Properties predicted by machine learning for possibly hypothetical materials:

## CoAl(110) on Zr-ended Zr2SnC(0001) (211 MAX structure)
ML-r²SCAN+rVV10 results
remark: this method failed a lab check
interfacial work of separation: 4.3 J/m^2

## Ag(111) bonded to B-terminated ReB₂(0001)
ML-r²SCAN+rVV10 results
remark: this method failed a lab check
interfacial work of separation: 1.6 J/m^2

## Ag(001) bonded to OsO₂(110)
ML-r²SCAN+rVV10 results
remark: this method failed a lab check
interfacial work of separation: 1.5 J/m^2

## Ni(111) bonded to B-terminated ScB₂(11−21)
ML-r²SCAN+rVV10 results
remark: this method failed a lab check
interfacial work of separation: 4.6 J/m^2

## Cu(001) bonded to VN(001)
ML-r²SCAN+rVV10 results
remark: this method failed a lab check
interfacial work of separation: 1.9 J/m^2

## Pt(111) bonded to KCl(001)
ML-r²SCAN+rVV10 results
remark: this method failed a lab check
interfacial work of separation: 0.5 J/m^2

## Mg(0001) on Na2O(110) (antifluorite structure)
ML-r²SCAN+rVV10 results
remark: this method failed a lab check
interfacial work of separation: 1.1 J/m^2

## CuZn(110) bonded to SrO-terminated SrTiO₃(001)
ML-r²SCAN+rVV10 results
remark: this method failed a lab check
interfacial work of separation: 0.8 J/m^2